All values below are estimates from a machine-learned model of what the named method would give, not calculations or measurements. Some random noise has been added.

For the Ir(111)/Al$_2$O$_3$(01-12) (corundum type) interface with 0.40 ML of Cl (remark: not checked against measurements), the surrogate r2SCAN impurity-modified work of separation is about 0.03 J/m^2.
At the surrogate r2SCAN+rVV10 level, the relaxed interfacial work of separation for Si$_3$N$_4$(0001) (α-silicon nitride type) covered first with an amount of Ti equivalent to 3/4 ML and then with Rh(111) (remark: this method failed its lab check) is about 3.6 J/m^2.
What does surrogate r2SCAN+rVV10 give for the interfacial work of separation of the Co(0001)/Al-terminated γ-LiAlO2-type LiAlO$_2$(101) boundary decorated with H at an areal density of 9.6 nm^-2 (remark: this method failed a lab check: a work of adhesion's change between two substrates)? 1.1 J/m^2.
For reference, the surrogate r2SCAN+rVV10 relaxed interfacial work of separation for In(101)/Al-terminated 211 MAX-type Ta$_2$AlC(0001) with a sheet density of 6.1e14 H atoms per cm² between film and substrate (remark: this method has passed no lab check, and failed one on pairs that react) is about 1.1 J/m^2.
In the case of Mo(110) on HfO$_2$(100) (polar orthorhombic hafnia type) with 5.3e14 atoms/cm² of F trapped beneath the film (remark: not checked against measurements), the interfacial work of separation (both surfaces relaxed, impurity retained by the one that binds it more strongly) from surrogate r2SCAN is about 1.66 J/m^2.
In the surrogate r2SCAN+rVV10 description of a layer of Rh(001) on a substrate of Ga$_2$O$_3$(11-20) (corundum type) with N at a coverage of 0.45 ML sandwiched between them (remark: this method failed a lab check: a work of adhesion's change between two substrates), the relaxed separation work (lower of the values for leaving the impurity on the film or on the substrate) is about 0.53 J/m^2.
For the relaxed work of separation for the Bi(0001)/Al-terminated 211 MAX-type Nb$_2$AlC(0001) stack with 3.2 atoms/nm² of Al between the layers (remark: this method has passed no lab check, and failed one on pairs that react), the surrogate r2SCAN+rVV10 value is 1.3 J/m^2.
Note on the Ti(0001)/Sr-terminated orthorhombic perovskite-type SrHfO$_3$(010) junction incorporating H at an areal density of 3.0 nm^-2 (remark: not checked against measurements): relaxed work of separation (impurity left on the energetically preferred surface) with surrogate r2SCAN is 1.5 J/m^2.
The work of separation (relaxed, with the impurity staying on whichever surface gives the lower energy) that surrogate r2SCAN+rVV10 assigns to Al$_3$Sc(111) in contact with Al-terminated 211 MAX-type Ta$_2$AlC(0001) across an interface containing O at 5.7 atoms per nm² (remark: this method has passed no lab check, and failed one on pairs that react) is 1.7 J/m^2.
The value we adopt for the surrogate r2SCAN impurity-modified work of separation of Na(110) on ZrO$_2$(111) (baddeleyite type) with Cl at a dose of 5.1e14 cm^-2 where the two meet (remark: not checked against measurements) is 0.60 J/m^2.
Modelling an overlayer of Rh(001) on bixbyite-type Sc$_2$O$_3$(110) with B at a coverage of 0.67 ML at the buried interface (remark: this method failed a lab check: a work of adhesion's change between two substrates) with surrogate r2SCAN+rVV10, one finds that the relaxed film-substrate work of separation is 2.3 J/m^2.
Our surrogate r2SCAN estimate of the relaxed work of separation for rhenium diboride-type ReB$_2$(11-20) covered first with 5.3e14 atoms/cm² of O and then with Ag(111) (remark: not checked against measurements) is 1.1 J/m^2.
